Surrogate-model predictions

Crystal, Symmetry, Case, Functional, Remark, Result
alpha-quartz silica, "P3221, No. 154", Si-site Y adjacent to Si-site Al (Y_Si–Al_Si), ML-estimated HSE, shallow levels aren't counted, double acceptor level (1-/2-) above E_v 3.71 eV
zinc-blende GaSb, F-43m, Zr on Ga's site next to Zr on Ga's site, ML-predicted HSE, shallow levels aren't counted, donor level (1+/0) above E_v 0.69 eV
cubic yttrium oxide, "Ia-3, No. 206", Y-site Zn adjacent to O-site N (Zn_Y–N_O), ML-predicted HSE, shallow levels aren't counted, transition level (5+/4+) above E_v 0.12 eV
wurtzite AlN, P63mc, Lu on Al's site next to interstitial N, ML-HSE, shallow levels aren't counted, acceptor level (0/1-) above E_v 2.62 eV
ZB indium phosphide, -, In-site Ta adjacent to In-site Cd (Ta_In–Cd_In), estimated HSE, shallow levels aren't counted, donor level (1+/0) above E_v 1.26 eV
ferroelectric orthorhombic hafnium oxide, -, Ni at an interstitial site adjacent to Hf-site Ta (Ni_i–Ta_Hf), estimated HSE, shallow levels aren't counted, donor level (1+/0) above E_v 4.52 eV
quartz-type germanium dioxide, -, O vacancy adjacent to Ge-site Nb (V_O–Nb_Ge), ML-predicted HSE, shallow levels aren't counted, acceptor level (0/1-) above E_v 5.45 eV
alpha-alumina, "R-3c, No. 167", F at an interstitial site adjacent to an Al antisite on the O site (F_i–Al_O), estimated HSE, shallow levels aren't counted, transition level (4+/2+) above E_v 2.67 eV
m-zirconia, -, Li at an interstitial site adjacent to O-site N (Li_i–N_O), ML-predicted HSE, shallow levels aren't counted, transition level (5+/3+) above E_v 1.48 eV
zinc-blende gallium arsenide, -, Ga-site Hf adjacent to a Ga antisite on the As site (Hf_Ga–Ga_As), surrogate HSE, shallow levels aren't counted, donor level (1+/0) above E_v 0.16 eV
cubic calcium fluoride, -, Li at an interstitial site adjacent to Ca-site Zr (Li_i–Zr_Ca), surrogate HSE, shallow levels aren't counted, transition level (0/2-) above E_v 8.8 eV
ZrSiO4, I41/amd, Be on Zr's site next to Ga on Si's site, ML-predicted HSE, shallow levels aren't counted, donor level (1+/0) above E_v 0.46 eV
β-silicon nitride, -, Si antisite on the N site adjacent to Si-site In (Si_N–In_Si), estimated HSE, shallow levels aren't counted, transition level (4+/3+) above E_v 0.51 eV
4H-silicon carbide, "P63mc, No. 186", Si-site Pt adjacent to Si-site Ga (Pt_Si–Ga_Si), ML-predicted HSE, shallow levels aren't counted, donor level (1+/0) above E_v 0.36 eV
c-indium oxide, -, O-site S adjacent to In-site Mn (S_O–Mn_In), estimated HSE, shallow levels aren't counted, transition level (2+/0) above E_v 1.74 eV
diamond cubic Si, Fd-3m, Ag on Si's site next to Zn on Si's site, ML-predicted HSE, shallow levels aren't counted, donor level (1+/0) above E_v 0.09 eV